Surrogate-model predictions

| compound | method | remark | interface separation energy [J m⁻²] |
|---|---|---|---|
| Pnma ZrGe(001) on P21/m Pt6Si5(001) | ML-estimated r2SCAN+rVV10 | - | 2.8 |
| Fm-3m CaS(100) on I41/amd HfSiO4(110) | ML-estimated r2SCAN+rVV10 | - | 0.5 |
| cubic BaZrO3 (110) covered by trigonal Ag2F (10-10) | ML-estimated r2SCAN+rVV10 | this method failed a lab check: work of separation | 1.5 |
| orthorhombic Ca3VN3 (100) covered by cubic Mo3Ge (100) | ML-estimated r2SCAN+rVV10 | this method failed a lab check: work of separation | 1.8 |